Approximate values from a learned model for materials that may not exist (not first-principles results).

When amorphous Hf0.37Zr0.37Nb0.26O1.021N0.739 is calculated with ML-r2SCAN+rVV10 (remark: a learned potential made the glass), the formation energy is -2.64 eV/atom.

When amorphous Sb35Te54Se11 is calculated with ML-r2SCAN+rVV10 (remark: a learned potential made the glass), the formation energy is -0.02 eV/atom.

We ran ML-r2SCAN on the Zr_Ba + Ba_Zr antisite pair in Ba3Cr2ZrO9 (C2, #5) (charge: 0) and found that its energy to exchange two nearby atoms is 3.55 eV.

We ran ML-r2SCAN on Sr4YZn5 (P4/mmm, #123) and found that its predicted band gap is 0.00 eV.

We ran ML-HSE06 + SOC on the junction between CdxMg1−xS (x = 0.625) and Si1−xGex (x = 0.84375) (substrate: Ge(110)) (remark: this method failed a lab check) and found that its electron barrier from the first layer into the second is 0.19 eV.

When Ca2Ag2Ga (Immm, #71) is calculated with ML-r2SCAN, the shear modulus is 21.8 GPa.

When a tetragonal NbP (001) contact on α-CdP2 (110) is calculated with ML-r2SCAN+rVV10 with HSE06 band edges (remark: this method failed a lab check), the electron barrier is 1.16 eV.

We ran ML-r2SCAN+rVV10 on VS2/1L SnS and found that its unrelaxed work of separation is 0.40 J/m².